Estimates, from a fitted model

# ML-estimated elastic constant C11 [GPa]; ML-estimated atomic volume [Å³]; ML-estimated Youngs modulus [GPa]
ordered Al0.5In0.5As 101 25.0 90
Ca12Cd17O29 207 13.39 140
SeF6 8.9 14.77 11
GaPd3 218 14.44 160
Li0.2Na0.8TaO3 323 11.91 220
Al0.2Cd0.6Co6.32W0.88 261 12.11 230
ScAl3SiC4 347 11.46 280
Ho2Hf2S7 142 21.3 110
LaB2Cu2C 252 12.61 180
ordered In0.25Ga0.75As 105 23.8 100
VMoPd 342 14.58 220
Ba4YCoPb2O11 168 15.52 120
Sn6Ru23 347 14.86 260
HoMn 90 21.8 76
Sc7S10 112 21.0 100
Gd4C 91 27.1 67
Nb8Rh (No. 139) 277 17.46 150
Nb0.41Mo0.59 381 16.41 240
Sc2ZnO4 260 11.83 210
TlLuF4 105 16.12 63
Be2ZrO4 348 9.38 270
CuIF 49.3 20.8 34
Ge0.08W0.92 457 15.63 340
CoSbNb 257 17.30 180
YBF6 77 14.45 52
Fe0.23Ni0.77 244 11.14 220
MoNbZr 233 18.88 130
Zr2Ti (No. 191) 152 21.3 110
MgO2 283 9.47 230
Mg2.43Fe0.47Ca0.12Al1.9Ga0.08Si3O12 298 9.60 240
Ba2I2MgO2 72 26.6 45
Al2WS5 115 18.72 90